Machine-learning estimates, not calculations

{"compound": "baddeleyite-type HfO2", "system": "Ca_Hf-Na_Hf complex", "method": "ML-predicted HSE06", "remark": "shallow levels aren't counted", "transition level above valence band (-1/-3) [eV]": 1.55}
{"compound": "C", "space_group": "Fd-3m", "system": "Sc on C's site next to interstitial Co", "method": "ML-estimated HSE06", "remark": "shallow levels aren't counted", "transition level above valence band (0/-1) [eV]": 4.97}
{"compound": "low quartz (SiO2)", "system": "Sn_Si-V_Si complex", "method": "estimated HSE06", "remark": "shallow levels aren't counted", "transition level above valence band (0/-1) [eV]": 3.19}
{"compound": "periclase (MgO)", "system": "N_O-Te_O complex", "method": "surrogate HSE06", "remark": "shallow levels aren't counted", "transition level above valence band (+3/+2) [eV]": 1}
{"compound": "baddeleyite (ZrO2)", "system": "S_O-Sr_Zr complex", "method": "surrogate HSE06", "remark": "shallow levels aren't counted", "transition level above valence band (0/-2) [eV]": 2.46}
{"compound": "α-SnO", "space_group": "P4/nmm", "system": "C on O's site next to Sc on Sn's site", "method": "estimated HSE06", "remark": "shallow levels aren't counted", "transition level above valence band (+4/+3) [eV]": 0.19}
{"compound": "theta-Al2O3", "system": "C_O-Ni_i complex", "method": "ML-HSE06", "remark": "shallow levels aren't counted", "transition level above valence band (0/-1) [eV]": 4.4}
{"compound": "ordered Hf0.5Zr0.5O2", "space_group": "Pc", "system": "C_Hf-H_i complex, modeled as an ordered alloy", "method": "ML-predicted HSE06", "remark": "shallow levels aren't counted", "transition level above valence band (+2/+1) [eV]": 0.71}
{"compound": "diamond-cubic Ge", "system": "Mg_Ge-C_i complex", "method": "ML-predicted HSE06", "remark": "shallow levels aren't counted", "transition level above valence band (0/-1) [eV]": 0.28}
{"compound": "beta-Ga2O3", "system": "K_Ga-Cl_i complex", "method": "estimated HSE06", "remark": "shallow levels aren't counted", "transition level above valence band (+1/0) [eV]": 1.15}
{"compound": "4H-SiC", "space_group": "P6_3mc", "system": "In_C-P_Si complex", "method": "ML-estimated HSE06", "remark": "shallow levels aren't counted", "transition level above valence band (+2/+1) [eV]": 0.42}
{"compound": "rhombohedral perovskite AlLaO3", "system": "Be_Al-Mg_La complex", "method": "ML-predicted HSE06", "remark": "shallow levels aren't counted", "transition level above valence band (-1/-2) [eV]": 0.99}